None of the values below was calculated or measured; each is a machine-learned estimate of what the named method would yield. Some random noise has been added.

With ML-HSE06, the neutral binding energy (referenced to the two isolated neutral defects, positive if pairing is favoured) for the Zn_i defect as a nearest neighbour of substitutional Sr on the Ga site in GaP is 2.3 eV.
Turning to the centre in TiO2 (P42/mnm) resulting from the capture of the Ti interstitial by the V_Ti defect, the ML-HSE06 binding energy (energy released when two neutral defects form a neutral pair) amounts to 8.4 eV.
With the ML-HSE06 functional, the binding energy (cost of moving the two defects far apart, all species neutral) for Sc at an interstitial site with interstitial B as its nearest neighbour in hexagonal La2O3 works out to 1.6 eV.
What does ML-HSE06 give for the neutral-pair binding energy of the nearest-neighbour pair of one Sc atom in place of a host Zn atom and O occupying one Se site in ZnSe (F-43m)? 1.6 eV.
For Sc substituting for Si and a single Pd atom replacing Si in adjacent positions in the 4H-SiC lattice, the ML-HSE06 binding energy (separated minus paired, all defects neutral) is about 0.4 eV.
In ML-HSE06, the binding energy associated with the H_i defect directly beside one vanadium atom in an interstitial position in hafnon, HfSiO4 (remark: all defects neutral) is about 1.6 eV.
The ML-HSE06 data give the neutral-pair binding energy for Cu on the In sublattice immediately neighbouring the In monovacancy in bixbyite In2O3 as 0.31 eV.
The value we adopt for the ML-HSE06 defect binding energy (pair and separate parts all uncharged, positive means bound) of the nearest-neighbour configuration of a vacant Cd site and the Co_i defect in zinc-blende CdTe is 2.55 eV.
ML-HSE06 | a single Zn vacancy with an extra S atom between lattice sites as its nearest neighbour in ZnSe | neutral-state binding energy | about 2.1 eV
Evaluating the neutral binding energy (referenced to the two isolated neutral defects, positive if pairing is favoured) for the nearest-neighbour pair of C at a site normally held by Ge and the N interstitial in rutile GeO2 with ML-HSE06 gives about 3.2 eV.
System: one Na atom in an interstitial position directly beside Cr at an interstitial site in BN (F-43m); functional: ML-HSE06; binding energy (cost of moving the two defects far apart, all species neutral): about 3.26 eV.
If ML-HSE06 is used for a complex of S substituting for O and interstitial Ru at nearest-neighbour separation in hafnon, HfSiO4, the resulting binding energy (neutral pair relative to its separate neutral parts, positive if bound) is 0.2 eV.
